Estimated by a model fitted to DFT

| Crystal | Symmetry | System | Method | Binding energy (positive if they attract) (Mn_Si(+1) + P_Si(+1) → Mn_Si–P_Si(+2)) [eV] |
|---|---|---|---|---|
| 4H-SiC | P63mc | Mn on Si's site next to P on Si's site | ML-predicted HSE | -0.39 |